Estimates, from a fitted model

Columns: ML-estimated band gap energy [eV]; ML-estimated volume per atom [Å³]
NaNbO7S2 3.52, 13.7
ZrTa2S9 1.13, 21
EuWS3 0.71, 21
Ga0.0192Si0.0768Sn0.022Ge0.882 0.66, 23
Sr4Bi6O13 2.77, 17.6
Co3AsS4Br 1.46, 19.0
PbTe0.6Se0.308O0.042S0.05 0.34, 31
CsSmSnSe4 [P212121, orthorhombic] 1.96, 33
CaLa2O5Zn [I4/mcm, tetragonal] 4.79, 14.1
In0.2Ga0.8P 2.24, 21
O0.97S0.03 3.48, 14.6
FeI4K 2.34, 40
Zn0.23Hg0.77Se 0.39, 27
Sm2.5As0.5Te4 0.70, 30
Ca3BCNCl1.9Br0.1 2.96, 19.1
KCd4Ga5Te12 1.58, 32
ErHg2I2Cl3 2.99, 32
Al6Zn3P2O15 6.25, 11.9
LiSi2P3 2.10, 18.8
AgAl0.02In0.98Se2 1.32, 27
ZnS0.61O0.39 2.98, 16.5
SrGd2NiO5 2.60, 13.4
LiHf2Ni3O6 2.02, 10.8
Ga2P2Sr 1.10, 22
Ca0.2Pb2.8O4 2.23, 17.5
Tl2SnI6 1.64, 40
Rb2H4P2O7 [P21/c, monoclinic] 7.30, 13.6
Sr0.03Ca0.97MoO4 4.47, 13.1
AgMo6Cl13 2.09, 24
KCaCl3 7.62, 29
Rb2P2PdS6 2.12, 27
K3N0.2Sb0.8 0.96, 40